| Formula | Symmetry | Case | Functional | Remark | Result |
|---|---|---|---|---|---|
| SrSe3O10 | P21/c | Sr vacancy, in the growth that favours it most | ML-r²SCAN with HSE06 band edges | further charges may be stable | formation energy for E_F in the middle of the band gap 2.8 eV |
| LTA-type zeolite silica | - | Al replacing Si (Al_Si) | an ML model of the study of a defect (r²SCAN, against HSE06's band edges) | further charges may be stable | ΔE_f of the defect at midgap under optimal growth conditions for its formation 0.5 eV |
| CuPS₄ | C2/c, #15 | S-on-Cu antisite (S_Cu), in the growth that favours it most | ML-r²SCAN+rVV10 with HSE06 band edges | further charges may be stable | formation energy for E_F in the middle of the band gap 1.1 eV |
| CuCoGeS₄ | Imma, #74 | H interstitial (Hᵢ), in the growth that favours it most | ML-r²SCAN+rVV10 with HSE06 band edges | further charges may be stable | formation energy for E_F in the middle of the band gap 1.5 eV |
| Nd₆MoS₁₂ | P3₁21, #152 | interstitial Nd (Ndᵢ), in the growth that favours it most | ML-r²SCAN with HSE06 band edges | further charges may be stable | formation energy for E_F in the middle of the band gap 1.6 eV |
| HgAl₂Te₄ | I4̄, #82 | Hg-on-Al antisite (Hg_Al), in the growth that favours it most | ML-r²SCAN+rVV10 with HSE06 band edges | further charges may be stable | formation energy for E_F in the middle of the band gap 0.3 eV |
| ordered ZnSe₀.₈S₀.₂ | R3m, #160 | Sb replacing S (Sb_S), in the growth that favours it most | ML-r²SCAN with HSE06 band edges | further charges may be stable | formation energy for E_F in the middle of the band gap 1.1 eV |
| CdSiN₂ | Pna2₁, #33 | P replacing Si (P_Si) | an ML model of the study of a defect (r²SCAN, against HSE06's band edges, with one trapped carrier's self-interaction removed) | further charges may be stable | ΔE_f of the defect at midgap under optimal growth conditions for its formation -0.4 eV |
| Ba₃Sr₄O₇ | Immm, #71 | F replacing O (F_O), in the growth that favours it most | ML-r²SCAN with HSE06 band edges | further charges may be stable | formation energy for E_F in the middle of the band gap -1.1 eV |
| Be₃AlN₃ | R3̄, #148 | interstitial Be (Beᵢ), in the growth that favours it most | ML-r²SCAN with HSE06 band edges | further charges may be stable | formation energy for E_F in the middle of the band gap 3.3 eV |
| Ba3MgNb2O9 | P-3 | Al on Mg's site, in the growth that favours it most | ML-r²SCAN with HSE06 band edges | further charges may be stable | formation energy for E_F in the middle of the band gap -1.3 eV |
| Ba₂ZnN₂ | I4/mmm, #139 | K replacing Ba (K_Ba), in the growth that favours it most | ML-r²SCAN with HSE06 band edges | further charges may be stable | formation energy for E_F in the middle of the band gap 1.4 eV |
| SrAlSb2 | C2/c | Sb vacancy, in the growth that favours it most | ML-r²SCAN+rVV10 with HSE06 band edges | further charges may be stable | formation energy for E_F in the middle of the band gap 1.5 eV |
| K₂In₂O₃S | C2, #5 | Mg replacing In (Mg_In), in the growth that favours it most | ML-r²SCAN+rVV10 with HSE06 band edges | further charges may be stable | formation energy for E_F in the middle of the band gap 1.2 eV |
| SrRhF6 | P-1 | Na on Sr's site, in the growth that favours it most | ML-r²SCAN with HSE06 band edges | further charges may be stable | formation energy for E_F in the middle of the band gap 1.0 eV |
| ScAlSb₂ | P4̄m2, #115 | Sc monovacancy (V_Sc), in the growth that favours it most | ML-r²SCAN+rVV10 with HSE06 band edges | further charges may be stable | formation energy for E_F in the middle of the band gap 2.0 eV |
| ordered GeSe₀.₅S₀.₅ | P3m1, #156 | Al replacing Ge (Al_Ge) | an ML model of the study of a defect (r²SCAN+rVV10, against HSE06's band edges) | further charges may be stable | ΔE_f of the defect at midgap under optimal growth conditions for its formation 1.5 eV |
| silicon carbide (SiC) | F4̄3m, #216 | Nb replacing Si (Nb_Si) | an ML model of the study of a defect (r²SCAN, against HSE06's band edges, with one trapped carrier's self-interaction removed) | further charges may be stable | ΔE_f of the defect at midgap under optimal growth conditions for its formation 3.0 eV |
| BaLa2Cr2O7 | I4/mmm | Ba vacancy, in the growth that favours it most | ML-r²SCAN with HSE06 band edges | further charges may be stable | formation energy for E_F in the middle of the band gap 0.8 eV |
| Mg₂OSe | I4̄2d, #122 | Se-on-Mg antisite (Se_Mg), in the growth that favours it most | ML-r²SCAN with HSE06 band edges | further charges may be stable | formation energy for E_F in the middle of the band gap 2.8 eV |
| BSc₂N₃ | Cc, #9 | H interstitial (Hᵢ), in the growth that favours it most | ML-r²SCAN with HSE06 band edges | further charges may be stable | formation energy for E_F in the middle of the band gap 0.6 eV |
| C-type gadolinia | - | F replacing O (F_O) | an ML model of the study of a defect (r²SCAN, against HSE06's band edges) | further charges may be stable | ΔE_f of the defect at midgap under optimal growth conditions for its formation -1.5 eV |
| CuNiPS3 | P212121 | Cu vacancy, in the growth that favours it most | ML-r²SCAN with HSE06 band edges | further charges may be stable | formation energy for E_F in the middle of the band gap 0.2 eV |
| ordered Mg₀.₇₅Cd₀.₂₅Te | P4̄m2, #115 | Cu replacing Mg (Cu_Mg), in the growth that favours it most | ML-r²SCAN+rVV10 with HSE06 band edges | further charges may be stable | formation energy for E_F in the middle of the band gap 0.3 eV |